Approximate values from a learned model for possibly hypothetical materials (not simulated directly):

crystal & symmetry & case & theory & remark & result \\
\hline
LiSi$_2$N$_3$ & Cmc2$_1$ & C substitutional on N, under the most favorable growth conditions for the defect & ML-r²SCAN with HSE06 band edges & further charges may be stable & defect formation energy at the valence band maximum (q = -1) 3.81 eV \\
Na$_2$Ca$_3$Zn$_2$MoO$_{10}$ & C2/m & - & ML-r²SCAN shifted to the HSE06 gap & - & RI at 589 nm 2.20 \\
AgTa$_2$Nb$_3$ & P4/mmm & - & ML-r2SCAN & - & transverse sound velocity 1.92 km s⁻¹ \\
La$_2$Pd$_3$CoGe$_4$ & P$\bar{4}$m2 & - & ML-r2SCAN & - & second-order elastic constant C$_{44}$ 56.0 GPa \\
Sc4Ge3 & I-43d & - & ML-r2SCAN & - & reflectivity at the dip wavelength 41.5 % \\
MgO2 & P63mc & - & ML-r²SCAN+U+rVV10 & - & highest lattice vibrational frequency 955 cm-1 \\
PtCr$_2$TiO$_6$ & R3 & - & ML-r²SCAN+U and HSE06 & - & piezoelectric coefficient d$_{33}$ maximized over crystal orientation 3.3 pC/N \\
TiMnAu$_4$ & P4/mmm & - & ML-r2SCAN & - & charge-current spin polarization P$_j$ 13 % \\